Estimated by a model fitted to DFT

| Crystal | Method | Remark | W_sep [J/m^2] |
|---|---|---|---|
| P21/m TaSe3(001) on Pbca HfO2(010) | ML-r2SCAN+rVV10 | this method failed a lab check: work of separation | 0.39 |
| YSi(111)/Ti5Te4(110) | ML-r2SCAN+rVV10 | - | 1.09 |
| AuSn(10-10)/Ti3Al(20-21) | ML-r2SCAN+rVV10 | - | 2.75 |
| Nb5Ge3(110)/RuP2(010) | ML-r2SCAN+rVV10 | this method failed a lab check: work of separation | 3.48 |
| ZrRu(110)/TiO2(100) [P42/mnm] | ML-r2SCAN+rVV10 | this method failed a lab check: work of separation | 2.02 |
| Ag2F(01-11)/cubic TaN(100) | ML-r2SCAN+rVV10 | - | 2.3 |
| Ni(110)/Ba2ZrO4(110) | ML-r2SCAN+rVV10 | this method failed a lab check: work of separation | 1.41 |
| Nb2AlC(0001)/Pt2Si3(0001) | ML-r2SCAN+rVV10 | - | 4.4 |
| SrS(100)/RbCaF3(110) | ML-r2SCAN+rVV10 | - | 0.53 |
| ScS(100)/YCrO3(100) | ML-r2SCAN+rVV10 | this method failed a lab check: work of separation | 1.36 |
| GaAs(110)/La2GeI2(0001) | ML-r2SCAN+rVV10 | - | 0.19 |
| Hf(10-10)/RbErS2(10-11) | ML-r2SCAN+rVV10 | this method failed a lab check: work of separation | 1.56 |